Estimates, from a fitted model

Columns: ML-estimated relative permittivity; ML-estimated thermal conductivity [W/m·K]; ML-estimated formation enthalpy per atom [eV/atom]; ML-estimated band gap [eV]
EuSiO3 is 9.0, 4.14, -3.4, 2.7
KSiNO is 7.9, 4.79, -2.0, 5.5
Ba₂ZrGeO₆ is 22.7, 5.3, -3.2, 4.8
KLu(SO₄)₂ is 7.3, 2.36, -2.4, 7.9
BaSb₇IO₁₃ is 17.5, 1.45, -1.7, 2.9
RhS₁₄ is 6.4, 3.15, -0.09, 1.8
BaGeTeO₆ is 9.3, 5.3, -2.1, 4.5
O₀.₉₅Pt₀.₀₅ is 4.81, 2.66, 0.00, 2.2
Cs₅Nb₂F₁₅ is 6.6, 0.91, -3.3, 5.9
Ca₀.₈₂Sr₀.₁₈MnO₃ [Pnma] is 37.4, 2.69, -2.6, 1.5
Ba₂Ho₀.₂₁Dy₀.₇₉PCe₀.₀₁₈O₆.₀₄ is 16.2, 2.22, -3.4, 5.7
ZrTeO₄ is 23.9, 2.11, -2.4, 4.0
Ba₅Tc₃BrO₁₅ is 11.5, 1.47, -2.4, 2.4
ZnFeGeO₄ is 10.8, 3.61, -1.8, 2.6
Ca₂CoTi₂O₇ is 34.1, 2.02, -3.0, 2.3
Sr₀.₁₅Ba₁.₈₅DyNbCe₀.₀₁₈O₆.₀₄ [I4/m] is 39.2, 2.39, -3.4, 3.8